Estimates from a network trained on simulations for real and hypothetical materials (not first-principles results):

## CrPdSbO6 in No. 102
ML-r2SCAN+U and PBEsol+U results
piezoelectric stress coefficient e33 maximized over crystal orientation: 0.12 C/m2

## LiVAs2O7 in P21
ML-r2SCAN+U and HSE06 results
piezoelectric stress coefficient e33 maximized over crystal orientation: 0.47 C/m2

## In2BAs3 in I-4m2
ML-r2SCAN+rVV10 and r2SCAN results
piezoelectric stress coefficient e33 maximized over crystal orientation: 0.10 C/m2

## HfSrN2 in No. 33
ML-r2SCAN meta-GGA results
piezoelectric stress coefficient e33 maximized over crystal orientation: 1.59 C/m2

## NbAsS5 in No. 1
ML-r2SCAN+rVV10 and r2SCAN results
piezoelectric stress coefficient e33 maximized over crystal orientation: 0.21 C/m2

## ordered MgTe0.25Se0.5S0.25 in No. 121
ML-r2SCAN+rVV10 and r2SCAN results
piezoelectric stress coefficient e33 maximized over crystal orientation: 0.28 C/m2

## CuInO4 in No. 98
ML-r2SCAN+U and HSE06 results
piezoelectric stress coefficient e33 maximized over crystal orientation: 0.04 C/m2

## Y6MnGe2S14 in P1
ML-r2SCAN and PBEsol+U results
piezoelectric stress coefficient e33 maximized over crystal orientation: 1.83 C/m2

## WHf3N6 in No. 36
ML-r2SCAN meta-GGA results
piezoelectric stress coefficient e33 maximized over crystal orientation: 0.48 C/m2

## C22H27CoO6Ti in P1
ML-r2SCAN meta-GGA results
piezoelectric stress coefficient e33 maximized over crystal orientation: 0.11 C/m2

## ScTlO3 in No. 9
ML-r2SCAN+rVV10 and r2SCAN results
piezoelectric stress coefficient e33 maximized over crystal orientation: 1.21 C/m2

## MnCaSrGeO6 in No. 7
ML-PBEsol+U results
piezoelectric stress coefficient e33 maximized over crystal orientation: 0.39 C/m2